Estimated by a model fitted to DFT

Crystal; Symmetry; System; Theory; Result
monoclinic HfO2; P21/c; P on Hf's site next to a vacancy of Hf; ML-estimated DFT-HSE06; association energy for P_{Hf}^{1+} + Va_{Hf}^{1-} -> (P_{Hf}–Va_{Hf})^{0} (positive if bound) 1.21 eV
4H-SiC; P63mc; Nb on Si's site next to interstitial H; ML-DFT-HSE06; association energy for Nb_{Si}^{0} + H_{i}^{1-} -> (Nb_{Si}–H_{i})^{1-} (positive if bound) 0.94 eV